Calculated results with some random noise added

HfSiO4 (space group I41/amd), P-on-Si substitution and the O vacancy side by side by approximate HSE06 => fixed-charge binding energy (q = -1) 1.19 eV
2H-MoS2 (space group P63/mmc), F on the S sublattice in the first coordination shell of the S monovacancy by approximate HSE06 (remark: F_S–v_S(+1) has its parts in two layers) => energy released by the reaction F_S(+1) + v_S(0) → F_S–v_S(+1) 0.41 eV
wurtzite ZnO (space group P63mc), In substituting for Zn adjacent to In occupying one Zn site by approximate HSE06 => binding energy (positive if they attract) (In_Zn(+1) + In_Zn(+1) → In_Zn–In_Zn(+2)) -0.44 eV
bixbyite In2O3, Zn occupying one In site directly beside N at a site normally held by O by approximate HSE06 => binding energy (positive if they attract) (N_O(+4) + Zn_In(-1) → N_O–Zn_In(+3)) 3.32 eV
β-Ga2O3, nearest-neighbor pair of a Ti_Ga substitution and Be on the Ga site by approximate HSE06 => binding energy for E_F pinned at the conduction band's bottom 0.22 eV
wurtzite GaN (space group P63mc), F_N substitutional defect with Mn occupying one Ga site as its nearest neighbour by approximate HSE06 => complex binding energy, F_N(+2) + Mn_Ga(-1) → F_N–Mn_Ga(+1) 1.43 eV
α-Al2O3 (space group R-3c), Ge on Al's site next to Si on Al's site by approximate HSE06 => Fermi-level-dependent binding energy at the valence band's top -0.62 eV
alpha-quartz SiO2, B_Si substitutional defect paired with the C-on-O substitution at nearest-neighbour distance by approximate HSE06 => binding energy of the pair in charge state -2 -0.99 eV
In0.5Ga0.5As, with In and Ga in alternate (001) planes (the real alloy is mostly random), Si substituting for Ga immediately neighbouring Te substituting for As by approximate HSE06 => charge-neutral pair binding energy -0.7 eV
beta-Si3N4, 1NN complex of a single B atom replacing Si with B substituting for Si by approximate HSE06 => binding energy (positive if they attract) (B_Si(-1) + B_Si(-1) → B_Si–B_Si(-2)) -0.5 eV
diamond cubic Si (space group Fd-3m), In substituting for Si adjacent to Ni at an interstitial site by approximate HSE06 => defect-pair binding energy for In_Si(0) + Ni_i(0) + h⁺ → In_Si–Ni_i(+1) 1 eV
HfZrO4 (space group Pc), nearest-neighbor pair of W on the Hf site and a F_O substitution, an ordered alloy by approximate HSE06 => fixed-charge binding energy for F_O(+1) + W_Hf(+1) → F_O–W_Hf(+2) -0.22 eV